ML estimates for possibly hypothetical materials.

We ran ML-r2SCAN on RhCo₃N in Pm3̄m, cubic and found that its estimated band gap with spin-orbit coupling is 0.00 eV.